The following values are all machine-learning estimates of the named functional's results, rather than calculations or measurements. Some random noise has been added.

The table lists the ML-estimated r2SCAN interface segregation energy (lowest-energy interface site minus semiconductor bulk site) for an interstitial Pt atom where Ta2B meets Si(110) (remark: an idealized interface) as -2.12 eV.
Using ML-estimated r2SCAN+rVV10, we find that the interfacial work of separation (both surfaces relaxed, impurity retained by the one that binds it more strongly) for Au(001) on zircon-type ZrSiO4(101) with 3/4 ML of H between them (remark: this method failed a lab check: a work of adhesion's change between two substrates) is 0.81 J/m^2.
In the case of the Ni(001)/TiO2-terminated cubic perovskite-type BaTiO3(001) interface with C impurities at 7.6e14 cm⁻² (remark: this method failed a lab check: a work of adhesion's change between two substrates), the film-substrate work of separation (including relaxation, with the impurity remaining on the surface where it is more stable) from ML-estimated r2SCAN+rVV10 is about 1.2 J/m^2.
In ML-estimated r2SCAN+rVV10, the relaxed work of separation (cost per unit area of detaching the film, with the impurity on the more favourable face) associated with the Cu3Au(111)-on-Co-terminated FeSi-type CoSi(111) interface carrying a sheet density of 7.0e14 Al atoms per cm² (remark: this method has passed no lab check, and failed one on pairs that react) is about 2.7 J/m^2.
Within ML-estimated r2SCAN, the minimum segregation energy (interface minus semiconductor interior, at the most favourable site) for one Fe atom in an interstitial position at the Si(110) face beneath a layer of ZrGa (remark: an idealized interface) comes to about -2.2 eV.
Evaluating the segregation energy (energy change on moving the dopant from inside the semiconductor to its most stable interface site) for a single Cl interstitial placed at the NbO-on-Si(111) interface (remark: an idealized interface) with ML-estimated r2SCAN gives -3.5 eV.
The ML-estimated HSE06 data give the full dissociation energy (cost of separating the cluster into a vacancy and individual dopants, all neutral) for a single Si2SbV defect in germanium as 1.67 eV.
When a Ru–W defect pair (Ru_i–W_i) in zinc-blende SZn (F-43m) is treated with ML-estimated HSE06, the association energy for neutral defects (> 0 is attractive) is 2.77 eV.
The ML-estimated HSE06 binding energy (positive if they attract) (between neutral defects) for a Mo_Si-Mo_i pair in silicon is 2.54 eV.
